Surrogate-model predictions

crystal	theory	remark	work of separation [J/m²]
cubic ZrW$_{2}$ (111) on top of cubic CdTe (111)A	estimated r²SCAN+rVV10	this method failed a lab check: work of separation	2.25
cubic Co$_{2}$MnSi (110) on top of hexagonal Hf$_{5}$Si$_{3}$ (10$\bar{1}$0)	estimated r²SCAN+rVV10	-	4.07
trigonal BaMg$_{2}$As$_{2}$ (0001) on top of rhombohedral BaTiO$_{3}$ (11$\bar{2}$0)	estimated r²SCAN+rVV10	-	0.97
cubic ZrMo$_{2}$ (110) on top of hexagonal WS$_{2}$ (0001)	estimated r²SCAN+rVV10	this method failed a lab check: work of separation	1.66
cubic PtIn$_{2}$ (111) on top of cubic SrHg (110)	estimated r²SCAN+rVV10	-	1.54
hexagonal MgB$_{2}$ (10$\bar{1}$0) on top of orthorhombic SrSn (111)	estimated r²SCAN+rVV10	-	1.98
cubic Mg$_{2}$Sn (110) on top of hexagonal CdS (11$\bar{2}$0)	estimated r²SCAN+rVV10	-	0.65
rhombohedral NiS (10$\bar{1}$1) on top of hexagonal Pd$_{2}$Si (0001)	estimated r²SCAN+rVV10	-	1.82
NiSi (210) (MnP type)/Be (0001) interface	estimated r²SCAN+rVV10	this method has passed no lab check, and failed one on pairs that react	2.98
rhombohedral CdCl$_{2}$ (0001) on top of cubic CaS (100)	estimated r²SCAN+rVV10	-	0.24
tetragonal CuAu (101) on top of hexagonal Ru (10$\bar{1}$0)	estimated r²SCAN+rVV10	-	3.68
orthorhombic Ru$_{4}$Si$_{3}$ (001) on top of rhombohedral CaCO$_{3}$ (10$\bar{1}$1)	estimated r²SCAN+rVV10	this method failed a lab check: work of separation	0.77